Surrogate-model predictions

P6/mmm YSi2 (10-11)/I4/mcm Ir3Si (110) junction by ML-r2SCAN+rVV10 → work of separation 4.97 J m⁻²
P42/mnm RuO2 (100)/Fm-3m Ir (100) junction by ML-r2SCAN+rVV10 → work of separation 2.82 J m⁻²
P4/mmm FePt (100)/I4/mmm Y2BiO2 (101) junction by ML-r2SCAN+rVV10 → work of separation 2.2 J m⁻²
Pnma Ni2Ge (101)/Immm Ti3B4 (001) junction by ML-r2SCAN+rVV10 → work of separation 3.85 J m⁻²
P6/mmm ZrB2 (0001)/R-3m KSmS2 (0001) junction by ML-r2SCAN+rVV10 (remark: this method failed a lab check: work of separation) → work of separation 0.59 J m⁻²
Pm-3m HoTl (100)/Pm-3m LaPb3 (100) junction by ML-r2SCAN+rVV10 → work of separation 2.02 J m⁻²
Im-3m Ta (100)/R-3 ScCl3 (0001) junction by ML-r2SCAN+rVV10 (remark: this method failed a lab check: work of separation) → work of separation 0.71 J m⁻²
C2/m Pt3Si (110)/P42/mnm SnO2 (101) junction by ML-r2SCAN+rVV10 (remark: this method failed a lab check: work of separation) → work of separation 2.38 J m⁻²
I41/amd Sn (100)/Fm-3m Li2S (110) junction by ML-r2SCAN+rVV10 (remark: this method failed a lab check: work of separation) → work of separation 0.49 J m⁻²
Im-3m Fe (110)/Imma BaAg2 (112) junction by ML-r2SCAN+rVV10 → work of separation 2.1 J m⁻²
Fd-3m Co3O4 (100)/I4/mmm Ba2SnO4 (001) junction by ML-r2SCAN+rVV10 → work of separation 1.73 J m⁻²
Cmcm CrB (010)/R-3m PtCoO2 (0001) junction by ML-r2SCAN+rVV10 → work of separation 5.83 J m⁻²
P63/mcm Hf5Ge3 (10-10)/Fd-3m CoAl2O4 (110) junction by ML-r2SCAN+rVV10 (remark: this method failed a lab check: work of separation) → work of separation 2.89 J m⁻²
Cr (110) on a Nb2C (01−12) substrate by ML-r2SCAN+rVV10 (remark: this method has passed no lab check, and failed one on pairs that react) → work of separation 3.64 J m⁻²
Pnma IrSi(011) on P-62m CaAgP(10-10) by ML-r2SCAN+rVV10 (remark: this method failed a lab check: work of separation) → work of separation 2.12 J m⁻²
Fm-3m Rh (100)/R-3m Th3N4 (0001) junction by ML-r2SCAN+rVV10 (remark: this method failed a lab check: work of separation) → work of separation 2.51 J m⁻²